Rough figures, taken from calculations and perturbed at random

With approximate hybrid DFT (HSE06), we obtain for a defect pair of F incorporated on the N sublattice and Si incorporated on the Ga sublattice (FN–SiGa) in hexagonal GaN an E_b ((F_N–Si_Ga)^1+ from F_N^0 + Si_Ga^1+, energy released on pairing) of 0.08 eV.
With approximate hybrid DFT (HSE06), we obtain for a defect pair of Sn incorporated on the Ga sublattice and an interstitial H atom (Sn_Ga–H_i) in beta-Ga2O3 an E_b (Fermi energy at the conduction band edge, energy released on pairing) of -0.05 eV.
With approximate hybrid DFT (HSE06), we obtain for a defect pair of B incorporated on the Ga sublattice and B incorporated on the Ga sublattice (BGa–BGa) in zinc blende GaAs [F-43m] an E_b (Fermi energy at mid-gap, energy released on pairing) of -0.06 eV.
Calculations on a defect pair of C incorporated on the O sublattice and C incorporated on the O sublattice (CO–CO) in Hf1 O4 Zr1 [Pc] (an ordered alloy) with approximate hybrid DFT (HSE06) (remark: a level of C_O–C_O may be missing) yield an E_b ((C_O–C_O)^4- from C_O^2- + C_O^2-, energy released on pairing) of -0.4 eV.
With approximate hybrid DFT (HSE06), we obtain for Si on Al's site next to a vacancy of Al in theta-Al2O3 [C2/m] (remark: v_Al(-3) may not be converged) an E_b ((Si_Al–V_Al)^2- from Si_Al^1+ + V_Al^3-, energy released on pairing) of 1.3 eV.
Calculations on a defect pair of C incorporated on the O sublattice and Sc incorporated on the Zr sublattice (CO–ScZr) in monoclinic ZrO2 [P2_1/c] with approximate hybrid DFT (HSE06) yield an E_b ((C_O–Sc_Zr)^3- from C_O^2- + Sc_Zr^1-, energy released on pairing) of -0.74 eV.
Calculations on a defect pair of Cl incorporated on the C sublattice and Ti incorporated on the Si sublattice (ClC–TiSi) in 4H-SiC with approximate hybrid DFT (HSE06) yield an E_b (Fermi energy at the conduction band edge, energy released on pairing) of 1.35 eV.
With approximate hybrid DFT (HSE06), we obtain for a defect pair of C incorporated on the O sublattice and Nb incorporated on the Hf sublattice (CO–NbHf) in monoclinic HfO2 an E_b (neutral defects, energy released on pairing) of 1.66 eV.
Calculations on a defect pair of a Ge vacancy and an interstitial F atom (V_Ge–F_i) in diamond-cubic Ge [Fd-3m] with approximate hybrid DFT (HSE06) yield an E_b ((V_Ge–F_i)^0 from V_Ge^1- + F_i^1+, energy released on pairing) of 1.75 eV.
Calculations on C on O's site next to Mo on In's site in bixbyite In2O3 [Ia-3] with approximate hybrid DFT (HSE06) (remark: a level of C_O–Mo_In may be missing) yield an E_b ((C_O–Mo_In)^1+ from C_O^2+ + Mo_In^1+ + 2 e⁻, energy released on pairing) of 2.21 eV.
With approximate hybrid DFT (HSE06), we obtain for a defect pair of substitutional Sb and a Si vacancy (SbSi–VSi) in Si-I (remark: the host may rearrange around v_Si(-2)) an E_b ((Sb_Si–V_Si)^2- from Sb_Si^1+ + V_Si^2- + e⁻, energy released on pairing) of 1.15 eV.
With approximate hybrid DFT (HSE06), we obtain for Ca on Al's site next to Li on Al's site in wurtzite AlN [P63mc] (remark: the host may rearrange around Ca_Al–Li_Al(+1)) an E_b ((Ca_Al–Li_Al)^1+ from Ca_Al^0 + Li_Al^1+, energy released on pairing) of 1.11 eV.